Surrogate-model predictions

AgLaOS (001)/ZnSe2 (100) interface
functional: estimated r2SCAN+rVV10
interface separation energy: 0.85 J m-2

interface between Na (110) and MnP-type PdSi (111)
functional: estimated r2SCAN+rVV10
remark: this method has passed no lab check, and failed one on pairs that react
work of interfacial separation per unit area: 1.44 J m-2

PdCoO2 (01-12)/SrAs (10-10) interface
functional: estimated r2SCAN+rVV10
remark: this method failed a lab check: work of separation
interface separation energy: 1.78 J m-2

CoGa3 (001)/OsP2 (101) interface
functional: estimated r2SCAN+rVV10
remark: this method failed a lab check: work of separation
interface separation energy: 3.04 J m-2

Pbcn Mo2C(111) on I41/a CaWO4(101)
functional: estimated r2SCAN+rVV10
remark: this method failed a lab check: work of separation
interface separation energy: 1.35 J m-2

I41/a SrZnF4(001) on I4/mmm CaO2(001)
functional: estimated r2SCAN+rVV10
interface separation energy: 0.66 J m-2

β-Co (110)/Sr2GeSe4 (010) interface
functional: estimated r2SCAN+rVV10
remark: this method failed a lab check: work of separation
interface separation energy: 1.62 J m-2

interface between Ag (001) and scheelite-type PbWO4 (001)
functional: estimated r2SCAN+rVV10
remark: this method failed a lab check: a work of adhesion's change between two substrates
work of interfacial separation per unit area: 0.63 J m-2

Ru5Si3 (110)/Zr5Te4 (100) interface
functional: estimated r2SCAN+rVV10
interface separation energy: 2.84 J m-2

body-centered cubic W (100)/In2O3 (100) interface
functional: estimated r2SCAN+rVV10
remark: this method failed a lab check: work of separation
interface separation energy: 3.23 J m-2

interface between RuAl (110) and wolframite-type InTaO4 (010)
functional: estimated r2SCAN+rVV10
remark: this method failed a lab check: a work of adhesion's change between two substrates
work of interfacial separation per unit area: 1.96 J m-2

YSe (100)/AlSb (100) interface
functional: estimated r2SCAN+rVV10
remark: this method failed a lab check: work of separation
interface separation energy: 1.15 J m-2